Compound  Symmetry  Case  Method  Remark  Result
L12 TmIn3(111)/cubic boron arsenide (111)B, fit 2  -  -  ML-r²SCAN+rVV10 with HSE06 band edges  this method failed a lab check; 4f levels left out  n-type SBH 1.40 eV
triclinic Rb2CeV2Cd2O10  P-1, no. 2  Cd-on-vanadium antisite (Cd_V)  ML-HSE06 hybrid DFT  further charges may be stable  ε(0/−) − E_v 1.95 eV
vanadium nitride (100)/ML titanium trisulfide junction  -  -  ML-r²SCAN+rVV10 with HSE06 band edges  this method failed a lab check  n-type SBH 0.11 eV
copper(111)/ML MoSi2N4 junction  -  -  ML-r²SCAN+rVV10  -  ideal work of separation (unrelaxed) 0.44 J/m²
rhombohedral Li2LaBiTe  R-3m, no. 166  -  ML-r²SCAN and r²SCAN+rVV10  -  clamped-ion dielectric permittivity ε(∞) 9.1
tetragonal Ga2Se2S  I4_1md, no. 109  -  ML-r²SCAN+rVV10  without LO-TO splitting  maximum zone-center phonon frequency (no LO-TO splitting) 381 cm-1
Sr3N2H4  C2/m  (20-1) surface  ML-DFT-LDA  -  IP 3.37 eV
Sc6CrO12  R-3  -  ML-r²SCAN+rVV10  -  compression modulus 186 GPa